Estimated by a model fitted to DFT

Calculations on Lu on Hf's site next to Y on Hf's site in HfO2 [Pca21] with ML-estimated hybrid DFT (HSE06) (remark: shallow levels aren't counted) yield a double donor level (2+/+) above E_v of 0.39 eV.